Surrogate-model predictions for real and hypothetical materials:

MgZn2S3 in Cc was studied in ML-r²SCAN, where its static k value equals 8.
Na2NiHf(PO4)2(CrO4) in Cc was studied in ML-PBE0 (remark: without LO-TO splitting), where its highest Γ-point phonon frequency equals 1176 cm^-1.
Within ML-r2SCAN with HSE06's shift, a-Al0.67Si0.33O1.405N0.174 (remark: a learned potential made the glass; this method failed a lab check) is found to have a predicted Tauc gap energy E_T of 5.6 eV.
Within ML-r2SCAN+rVV10 with HSE06 band edges, P6_3/mmc Mg (10-11) on P4_2/mnm MgSb2O6 (101) (remark: this method failed a lab check) is found to have an electron Schottky barrier of -0.3 eV.
P-1 HfZrO4(110) [baddeleyite (110)] on P213 CoSi(110) was studied in ML-r2SCAN+rVV10 (remark: this method failed a lab check), where its W_sep equals 1.6 J/m^2.
Within ML-RPBE, a Ni4ZnB4(001) slab in Immm is found to have an adsorption energy of atomic hydrogen at the GGA-RPBE level of -0.1 eV.
Within ML-r²SCAN, Mg7O6Po in P2_1 is found to have a predicted E_g of 1.8 eV.
Within ML-r²SCAN, Mg15Pd2Pt3 in Fm-3m is found to have an electrical resistivity at 300 K of 16 micro-ohm cm.
the MoSi2 (110)/monolayer h-BN contact was studied in ML-r2SCAN+rVV10, where its energy per unit area to separate the interface into unrelaxed slabs equals 0.4 J/m^2.
AgTiPO5 in I4/mmm was studied in ML-r²SCAN, where its ΔE_f equals -2.3 eV atom⁻¹.
Sn (100)/MgO (001) (rock salt type) was studied in ML-r2SCAN+rVV10 with HSE06 band edges, where its electron Schottky barrier equals 3.9 eV.
Within ML-r2SCAN+rVV10 with HSE06 band edges, R-3m B6As(01-12) on R-3m Ba2NF(10-14), fit 3 is found to have a valence band offset ΔE_v (positive if lower in Ba2NF) of -0.6 eV.
Ti2SiAs3 in P-4m2 was studied in ML-r2SCAN+rVV10, where its ΔE_f equals -0.7 eV atom⁻¹.
a Hf2ZrSe6(10-11) slab in P-31m (from the bulk band edges) was studied in ML-r²SCAN, where its E_vac − E_VBM equals 5.7 eV.
Cs2KRb5Au4Se6 in P21/m was studied in ML-r2SCAN+rVV10 (remark: without LO-TO splitting), where its highest Γ-point phonon frequency equals 245 cm^-1.
Within ML-HSE, Mg5InCu3NiPd2 in Imm2 is found to have a predicted E_g of 0.0 eV.